Output of a DFT surrogate for materials that may not exist (not first-principles results):

ML-r2SCAN meta-GGA run on Pd₈PtTe₂ (C2/m, no. 12) finished: bulk modulus = 147 GPa
ML-r2SCAN with HSE06 band edges run on ZrNi on O-terminated diamond(110) (remark: this method failed a lab check) finished: Schottky barrier height for electrons = 3.41 eV
ML-r2SCAN meta-GGA run on C in Ni at 550 K finished: grain boundary segregation free energy = -0.82 eV
ML-HSE06 hybrid DFT run on Ni₃CoSe₂S₂ (Cmm2, no. 35) finished: predicted electronic band gap = 0.00 eV